Surrogate-model predictions

Formula	Theory	Remark	Work of separation [J/m²]
Pm-3n Nb3Sn(110) on Ima2 Ca2Al2O5(010)	estimated r²SCAN+rVV10	this method failed a lab check: work of separation	2.29
Cu(001) on top of Mo-terminated MoB2(0001)	estimated r²SCAN+rVV10	this method has passed no lab check, and failed one on pairs that react	4.19
P4/mmm FePd(001)/Fd-3m Ge(100) junction	estimated r²SCAN+rVV10	this method failed a lab check: work of separation	2.85
Pm-3n V3Sn(110)/Pa-3 MgTe2(100) junction	estimated r²SCAN+rVV10	this method failed a lab check: work of separation	3.12
Pm-3m YZn(110)/I4/mcm W5Si3(110) junction	estimated r²SCAN+rVV10	-	3.37
Fm-3m CdF2(110)/R-3m CaCN2(01-12) junction	estimated r²SCAN+rVV10	-	1.43
CuZn(110) on top of C-terminated Ti3AlC(001)	estimated r²SCAN+rVV10	this method has passed no lab check, and failed one on pairs that react	2.57
R-3m Bi(01-15)/P63/mmc NbSe2(0001) junction	estimated r²SCAN+rVV10	-	0.48
Fm-3m Ir(100) on P42/nmc ZrO2(100)	estimated r²SCAN+rVV10	this method failed a lab check: work of separation	1.84
P63/mmc Ru(10-10)/P63/mmc MoTe2(0001) junction	estimated r²SCAN+rVV10	this method failed a lab check: work of separation	1.72
Cr(110) on ZrO2(100) (polar orthorhombic hafnia structure)	estimated r²SCAN+rVV10	this method failed a lab check: a work of adhesion's change between two substrates	2.23
Pm-3m YPd3(100)/P4/nmm ThOS(001) junction	estimated r²SCAN+rVV10	this method failed a lab check: work of separation	1.71
Pm-3m LuMg(100)/I41md TaP(103) junction	estimated r²SCAN+rVV10	-	3.07
P6/mmm VB2(10-11)/R-3 BiI3(01-12) junction	estimated r²SCAN+rVV10	this method failed a lab check: work of separation	0.72
I4/mmm Gd2BiO2(101)/Fd-3m YIr2(100) junction	estimated r²SCAN+rVV10	-	2.35
P63/mmc Nd(0001)/P21/c LaVO4(001) junction	estimated r²SCAN+rVV10	this method failed a lab check: work of separation	1.67